Values estimated by a neural network for real and hypothetical materials (not simulated directly):

[ML-r2SCAN] Ni₂CoY₃ (Pnma, no. 62): lowest-energy plasmon = 12 eV
[ML-r2SCAN+rVV10] Ti₂BiAs (R3m, no. 160): lowest-energy plasmon = 18 eV
[ML-r2SCAN] Ga₅PdIr₄ (P4/mmm, no. 123): lowest-energy plasmon = 20 eV
[ML-r2SCAN+rVV10] BiSr₃Te₄ (I4/mmm, no. 139): lowest-energy plasmon = 2 eV